These calculated values have been blurred a little, so none is exact

approximate HSE06 predicts that H atom at an interstitial site, q = -1 in GaP (zinc-blende) has an energy barrier for diffusion (excluding formation) (in all three dimensions) of 1.14 eV.
approximate HSE06 predicts that Sb in interstitial configuration in charge state -1 in HfSiO4 (zircon-type) has a migration barrier (along [0 0 1]) of 0.32 eV.
approximate r2SCAN predicts that interstitial Mo atoms in the +3 charge state in In2O3 (bixbyite, unpaired electrons: 3) (remark: At the lowest form or the saddle a carrier is only weakly bound, and spreads over much of the supercell) has a migration barrier (in all three dimensions) of 2.34 eV.
approximate HSE06 predicts that Ga on Al's site next to N on O's site in α-Al2O3 has a ε(+3/+2) referenced to the valence band edge of 1.41 eV.
approximate HSE06 gives the oxygen vacancy beside lithium in place of one gallium atom in β-Ga2O3 a thermodynamic charge transition level (0/-2) from the valence band of 3.19 eV.
approximate r2SCAN predicts that the Al interstitial in the +3 charge state in HfO2 in P21/c (monoclinic) has a migration energy (within the (1 0 0) plane) of 2.86 eV.
approximate HSE06 gives the Ti_Si-H_i complex in β-Si3N4 a (-1/-2) level measured from the valence band maximum of 5.05 eV.
approximate HSE06 predicts that a nearest-neighbor pair of a Zn atom at an interstitial site and a Cu_Zn substitution in wurtzite ZnO in P63mc has an equilibrium binding energy at the conduction band's bottom of 2.3 eV.
approximate HSE06 gives a Si atom occupying a Ga site paired with a Sn atom occupying a Ga site in InGaZnO4 in P2/m (an ordered alloy) a binding energy when E_F lies at the conduction band's bottom of -0.07 eV.
approximate HSE06 predicts that one Al atom in place of a host Si atom with Y substituting for Zr as its nearest neighbour in zircon-type ZrSiO4 (remark: the host may rearrange around Al_Si–Y_Zr(+1)) has a transition level above valence band (+1/0) of 0.57 eV.
approximate HSE06 predicts that the nearest-neighbour pair of the La monovacancy and an interstitial H atom in hexagonal La2O3 has a defect-pair binding energy for v_La(-3) + H_i(+1) → v_La–H_i(-2) of 1.18 eV.
approximate HSE06 predicts that a vacant As site and the Mg_Ga substitutional defect side by side in zinc-blende GaAs (remark: v_As can rearrange into a lower defect) has a neutral complex dissociation energy of 1.48 eV.
approximate HSE06 predicts that a nearest-neighbor pair of interstitial H and P in place of one Si atom in 3C-SiC has a reaction energy gain for P_Si(+1) + H_i(+1) → P_Si–H_i(+2) of -0.45 eV.
approximate HSE06 predicts that P in place of one N atom beside Fe on the Ga site in wurtzite GaN has a binding energy of the +1 complex of 0.96 eV.
approximate HSE06 predicts that the nearest-neighbour pair of a vacancy on the Mg sublattice and the Li_Mg substitutional defect in B1 MgO has a binding energy at E_F = the conduction band's bottom of -0.67 eV.
approximate HSE06 gives interstitial H next to interstitial N in wurtzite AlN (remark: H_i–N_i(-4) may not be converged) a distance of the -2/-4 level below the conduction band of 0.22 eV.
approximate HSE06 gives a vacant titanium site beside lanthanum on the strontium site in tetragonal SrTiO3 (remark: sensitive to the host's soft mode; the perfect host can distort, which the reference lacks; the host may rearrange around La_Sr–v_Ti(+1); La_Sr–v_Ti can rearrange into a lower defect) a position of the +1/-3 level above the VBM of 1.35 eV.
approximate r2SCAN gives migration of interstitial Co in GeO2 in P42/mnm (rutile, charge +2, unpaired electrons: 1) (remark: By the program's test, r2SCAN's top is a crossing of two electronic states, and not a smooth saddle; If the spin changes on the way, to 3 unpaired electrons, the barrier in r2SCAN could be as low as 0.66 eV; If the spin changes on the way, to 3 unpaired electrons, the barrier in HSE06 could be as low as 0.41 eV) a migration barrier (along [0 0 1]) of 1.48 eV.
approximate r2SCAN gives the +3 state of mobile interstitial La in AlAs (zinc-blende) (remark: In r2SCAN a form with the displaced host atom further from the guest, or the host further rearranged, lies up to 0.2 eV below the lowest compact form) a migration barrier (in all three dimensions) of 1.23 eV.
approximate HSE06 gives O on S's site next to interstitial H in 2H-MoS2 a binding energy when E_F lies at the valence band's top of 0.86 eV.
approximate r2SCAN gives vacancy-mediated Ru_Ti (V_Ti partner) in hcp Ti a migration barrier (in all three dimensions) of 0.86 eV.
approximate HSE06 gives a single Zr vacancy next to Si on the Zr sublattice in monoclinic ZrO2 in P21/c (remark: Si_Zr–v_Zr(-4) may not be converged; some electrons of Si_Zr(-2) may be the host's own; v_Zr can rearrange into a lower defect) a binding energy evaluated at the conduction band's bottom of 1.29 eV.
approximate HSE06 predicts that the nearest-neighbour pair of the O_i defect and one N atom in an interstitial position in diamond cubic Si in Fd-3m has a transition level above valence band (+1/-1) of 1.4 eV.
approximate HSE06 predicts that a calcium vacancy paired with interstitial fluorine in CaF2 in Fm-3m has a 0/-1 ionization level above the VBM of 1.58 eV.